Estimates from a network trained on simulations for known or invented materials (not first-principles results):

Calculations on La2Y3Se4 in Immm with ML-r2SCAN+rVV10 yield an estimated band gap of 0.00 eV.
With ML-DFT-r2SCAN, we obtain for TiNi/InGaP2(110) an interface energy of -0.32 J/m².
With ML-DFT-r2SCAN, we obtain for the MnRh3Ti2(112) surface in P4/mmm a work function of 4.19 eV.
With ML-r2SCAN with HSE06 band edges, we obtain for a S-on-Cd antisite in Cd2SSe in P-4m2 (remark: further charges may be stable) a transition level above valence band (0/-1) of 1.48 eV.
Calculations on a bilayer of VI2 with ML-r2SCAN+rVV10 (remark: this method failed a lab check) yield a work of separation of 0.206 J/m².
Calculations on RbBa2Ta3O10 in P4/mmm with ML-r2SCAN+rVV10 yield an estimated band gap of 2.36 eV.
Calculations on Nb3Ge/Ge(001) with ML-r2SCAN with HSE06 band edges (remark: this method failed a lab check) yield an electron barrier of 0.53 eV.
With ML-r2SCAN+rVV10, we obtain for amorphous As3Sb20Se77 (remark: a learned potential made the glass) a density of 4.79 g/cm³.